Machine-learning estimates, not calculations

diamond (carbon), substitutional Ge paired with the Cr interstitial; ML-hybrid DFT (HSE06); binding energy (positive if they attract) (Ge_C(0) + Cr_i(0) → Ge_C–Cr_i(0)): 0.86 eV
2H-WS2 [P63/mmc], As on S's site next to O on S's site; estimated hybrid DFT (HSE06); binding energy (positive if they attract) (between neutral defects): 0.03 eV
quartz (silica) [No. 154], Hf dopant on a Si site paired with a K dopant on a Si site; ML-hybrid DFT (HSE06); binding energy (positive if they attract) (Fermi level at mid-gap): 0.43 eV
molybdenite (molybdenum disulfide) [No. 194], As dopant on a S site paired with a Re dopant on a Mo site; ML-hybrid DFT (HSE06); binding energy (positive if they attract) (As_S(-1) + Re_Mo(+1) → As_S–Re_Mo(0)): 0.7 eV
monoclinic HfO2 [P21/c], interstitial Li next to interstitial N; ML-predicted hybrid DFT (HSE06); binding energy (positive if they attract) (Fermi level at mid-gap): 0.64 eV
sphalerite (zinc sulfide), Na dopant on a Zn site paired with the Fe interstitial; estimated hybrid DFT (HSE06); binding energy (positive if they attract) (between neutral defects): 2.91 eV
zinc-blende InP [F-43m], interstitial Cl next to interstitial Na; ML-predicted hybrid DFT (HSE06); binding energy (positive if they attract) (between neutral defects): 1.11 eV
alpha-alumina [No. 167], Fe dopant on an Al site paired with a Ta dopant on an Al site; ML-estimated hybrid DFT (HSE06); binding energy (positive if they attract) (Fe_Al(-1) + Ta_Al(+1) → Fe_Al–Ta_Al(0)): 1.18 eV